Compound	Method	Remark	Estimated Tauc band gap [eV]
a-Hf₀.₆₁Si₀.₃₃Ge₀.₀₆O₀.₈₃₉N₀.₇₇₄	ML-r2SCAN with HSE06's shift	a learned potential made the glass; this method failed a lab check	3.7
a-Ta₁₁Se₃₆S₅₃	ML-r2SCAN with HSE06's shift	a learned potential made the glass; this method failed a lab check	1.6
amorphous 73.5SiO₂–16.9P₂O₅–3.6B₂O₃–6TiO₂ (mol%)	ML-r2SCAN with HSE06's shift	a learned potential made the glass; this method failed a lab check	4.9
amorphous 92Al₂O₃–8Ta₂O₅ (mol%)	ML-r2SCAN with HSE06's shift	a learned potential made the glass; this method failed a lab check	5.4
amorphous Al60S40 oxynitride with 50% N	ML-r2SCAN with HSE06's shift	a learned potential made the glass; this method failed a lab check	4.4
amorphous B90Y10 oxynitride with 63% N	ML-r2SCAN with HSE06's shift	a learned potential made the glass; this method failed a lab check	4.5
amorphous Ta48La47Y5 oxynitride with 60% N	ML-r2SCAN with HSE06's shift	a learned potential made the glass; this method failed a lab check	3.1
a-Hf₀.₇₂Sc₀.₂₈O₀.₇₄₄N₀.₇₄₄	ML-r2SCAN with HSE06's shift	a learned potential made the glass; this method failed a lab check	3.2
a-Si₀.₆₆B₀.₂₅Y₀.₀₉O₀.₄₃₇N₀.₉₂₉	ML-r2SCAN with HSE06's shift	a learned potential made the glass; this method failed a lab check	4.5
amorphous 42.2ZrO₂–30SiO₂–11.1Y₂O₃–16.7HfO₂ (mol%)	ML-r2SCAN with HSE06's shift	a learned potential made the glass; this method failed a lab check	5.5
a-P₄₃Te₅₇	ML-r2SCAN with HSE06's shift	a learned potential made the glass; this method failed a lab check	0.6
a-Hf₀.₃₆Ca₀.₃₆B₀.₁₇Y₀.₁₁O₀.₉₁₃N₀.₃₉₁	ML-r2SCAN with HSE06's shift	a learned potential made the glass; this method failed a lab check	3.9
a-Ni₄₀Te₄₆Se₁₄	ML-r2SCAN with HSE06's shift	a learned potential made the glass; this method failed a lab check	1.4
a-As₂₂In₁₆Te₉Se₅₃	ML-r2SCAN with HSE06's shift	a learned potential made the glass; this method failed a lab check	1.3
a-Ge₄₅Lu₂₆As₂₉	ML-r2SCAN with HSE06's shift	a learned potential made the glass; this method failed a lab check	1.4
amorphous Si89N11 oxynitride with 37% N	ML-r2SCAN with HSE06's shift	a learned potential made the glass; this method failed a lab check	5.2
amorphous 88.9SiO₂–11.1In₂O₃ (mol%)	ML-r2SCAN with HSE06's shift	a learned potential made the glass; this method failed a lab check	4.7
amorphous Ta94Zr6 oxide	ML-r2SCAN with HSE06's shift	a learned potential made the glass; this method failed a lab check	4.7
a-Ag₂₀Ge₆Te₆₁S₁₃	ML-r2SCAN with HSE06's shift	a learned potential made the glass; this method failed a lab check	0.4
a-Zr₀.₇₂La₀.₂₈O₀.₇₄₄N₀.₇₄₄	ML-r2SCAN with HSE06's shift	a learned potential made the glass; this method failed a lab check	3.0
a-S₃₅Ge₂₁Se₄₄	ML-r2SCAN with HSE06's shift	a learned potential made the glass; this method failed a lab check	2.0
a-Ge₄₆Se₃₃Bi₂₁	ML-r2SCAN with HSE06's shift	a learned potential made the glass; this method failed a lab check	0.5
amorphous Ge24Sb24Ga6Te46	ML-r2SCAN with HSE06's shift	a learned potential made the glass; this method failed a lab check	0.5
a-Si₆₄Te₂₆S₁₀	ML-r2SCAN with HSE06's shift	a learned potential made the glass; this method failed a lab check	1.2
amorphous 56.2Bi₂O₃–29.7ZrO₂–14.1GeO₂ (mol%)	ML-r2SCAN with HSE06's shift	a learned potential made the glass; this method failed a lab check	3.3
amorphous 72.8TiO₂–8.7La₂O₃–12SiO₂–6.5HfO₂ (mol%)	ML-r2SCAN with HSE06's shift	a learned potential made the glass; this method failed a lab check	4.2
amorphous Ti51La32Al17 oxynitride with 21% N	ML-r2SCAN with HSE06's shift	a learned potential made the glass; this method failed a lab check	3.6
amorphous Pt54La33P13 oxide	ML-r2SCAN with HSE06's shift	a learned potential made the glass; this method failed a lab check	3.9
a-Hf₀.₇Al₀.₃O₁.₄₆₃N₀.₂₅₈	ML-r2SCAN with HSE06's shift	a learned potential made the glass; this method failed a lab check	4.3
a-Sb₆₆S₉Te₂₅	ML-r2SCAN with HSE06's shift	a learned potential made the glass; this method failed a lab check	0.3
amorphous 78.7MgO–12.4B₂O₃–9SiO₂ (mol%)	ML-r2SCAN with HSE06's shift	a learned potential made the glass; this method failed a lab check	5.3
amorphous Ge17Ga36Te47	ML-r2SCAN with HSE06's shift	a learned potential made the glass; this method failed a lab check	0.8